Neither calculated nor measured, every value below is a machine-learned model's estimate of what the named method would find. Some random noise has been added.

As for the cobalt aluminide (110)/rock salt-type titanium carbide (001) interface with 1.8 atoms of N per square nanometre (remark: not checked against measurements), the work of separation (relaxed, with the impurity staying on whichever surface gives the lower energy) with ML-predicted r2SCAN meta-GGA comes out at 2.7 J m-2.
Method: ML-predicted HSE06 hybrid DFT; property: binding energy E_b for neutral pair from neutral constituents (energy released on pairing); structure: a complex of C in an interstitial position and H in an interstitial position in zinc blende SiGe (alloy with ordered site occupancy); value: about 3.03 eV.
Going by ML-predicted r2SCAN+rVV10, the work of separation after relaxation for the iron(110)-on-rutile-type zinc fluoride (110) interface carrying 9.7 C atoms per square nanometre (remark: this method failed a lab check: a work of adhesion's change between two substrates) should be 1.3 J m-2.
For YB-terminated aluminium diboride-type yttrium diboride (11-21) covered first with a sheet density of 4.2e14 Cl atoms per cm² and then with niobium(110) (remark: not checked against measurements), the separation energy per unit area (after relaxation, impurity kept on the side that minimizes the energy) expected from ML-predicted r2SCAN meta-GGA is 1.9 J m-2.
We report the ML-predicted r2SCAN meta-GGA relaxed adhesion energy (work per area to split the interface, minimized over which surface keeps the impurity) for the nickel(001)/hafnium oxide (-111) (baddeleyite type) boundary decorated with 1/3 ML of O (remark: not checked against measurements) as 0.9 J m-2.
With ML-predicted HSE06 hybrid DFT, the binding energy (positive if they attract) (between neutral defects) for Li on Ge's site next to Pt on Si's site in zinc-blende SiGe (F-43m, an ordered alloy) is about 2.4 eV.
What does ML-predicted r2SCAN+rVV10 give for the relaxed work of separation of tungsten(110) on rhombohedral perovskite-type lanthanum aluminate (11-20) with a sheet density of 7.4e14 C atoms per cm² trapped beneath the film (remark: this method failed a lab check: a work of adhesion's change between two substrates)? about 1.32 J m-2.
